crystal & space group & theory & interband ε2 (5 eV) \\
\hline
monoclinic Li$_{2}$MoTe$_{3}$ & C2/m, monoclinic & ML-DFT (r2SCAN) & 8.29 \\
Cu15In4Sn & P4/mmm & ML-DFT (r2SCAN) & 6.76 \\
monoclinic Cu$_{6}$Ag$_{2}$Ge & P2/m, monoclinic & ML-DFT (r2SCAN) & 5.60 \\
Ti3Au4C2 & R-3m & ML-DFT (r2SCAN) & 9.5 \\
Ta2WS6 & C2/m & ML-DFT (r2SCAN) & 8.9 \\
rhombohedral Pd$_{6}$Sn$_{2}$B & R$\bar{3}$m, rhombohedral & ML-DFT (r2SCAN) & 7.52 \\
rhombohedral YRh$_{2}$Al & R$\bar{3}$m, rhombohedral & ML-DFT (r2SCAN) & 6.24 \\
orthorhombic La$_{4}$AgGa & Cmmm, orthorhombic & ML-DFT (r2SCAN) & 5.03 \\
orthorhombic LaPdMg$_{2}$ & Cmcm, orthorhombic & ML-DFT (r2SCAN) & 4.95 \\
PdTeAl & I4mm & ML-DFT (r2SCAN) & 8.5 \\
orthorhombic Si$_{3}$Sb$_{2}$ & Cmcm, orthorhombic & ML-DFT (r2SCAN) & 12.0 \\
trigonal Pd$_{2}$CdIn$_{2}$ & P$\bar{3}$m1, trigonal & ML-DFT (r2SCAN) & 5.65 \\
Ba6GeSb & Pm-3 & ML-DFT (r2SCAN) & 3.45 \\
tetragonal Ti$_{3}$Cu$_{2}$Au & P4/mmm, tetragonal & ML-DFT (r2SCAN) & 8.7 \\
Ti5Mo4Ir & P4/mmm & ML-DFT (r2SCAN) & 14.1 \\
orthorhombic Mg$_{9}$Al$_{3}$Pd$_{10}$ & Pbam, orthorhombic & ML-DFT (r2SCAN) & 4.64 \\
monoclinic Sr$_{2}$N$_{6}$BiGe & C2/m, monoclinic & ML-DFT (r2SCAN) & 3.49 \\
cubic CaSrPdAg & F$\bar{4}$3m, cubic & ML-DFT (r2SCAN) & 3.22 \\
orthorhombic Hg$_{5}$SeF$_{2}$ & Cmmm, orthorhombic & ML-DFT (r2SCAN) & 5.23 \\
triclinic Ti$_{3}$Cd$_{6}$In$_{2}$Ga$_{6}$ & P$\bar{1}$, triclinic & ML-DFT (r2SCAN) & 6.47 \\
orthorhombic Sn$_{6}$Sb$_{2}$AsP & Cmmm, orthorhombic & ML-r2SCAN+rVV10 & 3.35 \\
monoclinic Y$_{4}$RhSe$_{2}$O & P2/m, monoclinic & ML-DFT (r2SCAN) & 7.24 \\
Ba3Pt2Zn9 & Immm & ML-DFT (r2SCAN) & 4.69 \\
orthorhombic Al$_{2}$ScIrY$_{2}$ & Ibam, orthorhombic & ML-DFT (r2SCAN) & 7.64 \\
orthorhombic Ca$_{2}$Au$_{3}$Sc & Imm2, orthorhombic & ML-DFT (r2SCAN) & 5.84 \\
monoclinic ScCuAu$_{11}$ & C2/m, monoclinic & ML-DFT (r2SCAN) & 5.39 \\
orthorhombic TbFeAl$_{4}$ & Pmma, orthorhombic & ML-DFT (r2SCAN) & 10.0 \\
tetragonal Fe$_{2}$Ir$_{5}$Cu & I4/mmm, tetragonal & ML-DFT (r2SCAN) & 6.65 \\
trigonal Sn$_{8}$Sb$_{2}$Se$_{5}$S$_{5}$ & P3m1, trigonal & ML-r2SCAN+rVV10 & 7.14 \\
SrGe3Co3 & R-3m & ML-DFT (r2SCAN) & 9.3 \\
CaPd4Al & Cmmm & ML-DFT (r2SCAN) & 4.49 \\
tetragonal SrPdAgAu & I$\bar{4}$m2, tetragonal & ML-DFT (r2SCAN) & 4.22 \\